Estimates for ideal, clean interfaces

ML-estimated r²SCAN+rVV10 predicts that a MnIr(112)/Li2S(111) stack (remark: this method failed a lab check: work of separation) has an ideal work of separation of 1.21 J m⁻².
ML-estimated r²SCAN+rVV10 gives a bcc W(110)/Pt3Ge2(100) stack an ideal work of separation of 4.24 J m⁻².